# Values estimated by a neural network for real and hypothetical materials

Task: estimate the ML-DFT-PBEsol result for Sm₂NbInO₈ (space group P2/c, No. 13).
Answer: bulk modulus B 143 GPa

Task: estimate the ML-r2SCAN+rVV10 result for RbSrPaS₄ (space group I4mm, No. 107).
Answer: m_h* 1.08 m_e

Task: estimate the ML-r2SCAN with HSE06 band edges result for ScIn3 on 6H-SiC(000-1) (remark: this method failed a lab check).
Answer: Schottky barrier Φ_n 1.46 eV

Task: estimate the ML-DFT-r2SCAN result for CrAl₈ (space group I4/mmm, No. 139).
Answer: predicted band gap E_g 0.00 eV

Task: estimate the ML-DFT-r2SCAN result for the (10-11) surface of B12TeMoO24 (space group P321) (from the bulk band edges).
Answer: E_vac − E_VBM 8.43 eV

Task: estimate the ML-r2SCAN+rVV10 with HSE06 band edges result for Al on Ge's site in PdGeS3 (space group C2/m) (remark: further charges may be stable).
Answer: acceptor level (0/1−) above E_v 0.41 eV

Task: estimate the ML-r2SCANh result for Sr₇W₄O₁₉ (space group C2/m, No. 12).
Answer: electronic dielectric constant 4.06

Task: estimate the ML-r2SCAN+U result for LuMgO3 (space group Pnma) (at 300 K).
Answer: monoisotopic lattice thermal conductivity 5.1 W/m-K